Estimated by a model fitted to DFT

Crystal & Theory & Remark & Work of separation W_sep [J m-2] \\
\hline
tetragonal VNi3(001)/cubic rubidium hexachlorotellurate (100) & surrogate r2SCAN+rVV10 & this method failed a lab check: work of separation & 0.54 \\
Na(110) on YOF(0001) (rhombohedral oxyfluoride structure) & surrogate r2SCAN+rVV10 & this method failed a lab check: a work of adhesion's change between two substrates & 0.46 \\
body-centered tetragonal indium(110)/monoclinic hafnium oxide (10-1) & surrogate r2SCAN+rVV10 & this method failed a lab check: work of separation & 0.73 \\
WC-terminated ditungsten carbide (110) with a palladium(001) overlayer & surrogate r2SCAN+rVV10 & this method has passed no lab check, and failed one on pairs that react & 4.17 \\
P42/n Zr3Ge(100) on Pnma ZrPtGe(100) & surrogate r2SCAN+rVV10 & - & 3.54 \\
rhombohedral SrSn2As2(0001)/hexagonal boron nitride (0001) & surrogate r2SCAN+rVV10 & this method failed a lab check: work of separation & 0.27 \\
Fd-3m ZrMo2(111) on P21/c Pt5Se4(001) & surrogate r2SCAN+rVV10 & - & 3.31 \\
B27-TiB(210)/rock-salt gadolinium antimonide (100) & surrogate r2SCAN+rVV10 & - & 2.15 \\